Properties predicted by machine learning for real and hypothetical materials (not first-principles results):

With ML-r2SCAN+rVV10, we obtain for Sc2Zr3S5 (I4/m, no. 87) a bulk modulus B0 of 125 GPa.